A fitted model's guesses for materials that may not exist (not calculations)

rhombohedral Sr24Bi15RaO64 (space group R3m, no. 160) was studied in ML-HSE06 hybrid DFT, where its estimated band gap equals 0.3 eV.
trigonal NaSr2C6S2 (space group P3m1, no. 156) was studied in ML-HSE06 hybrid DFT, where its estimated band gap equals 0.0 eV.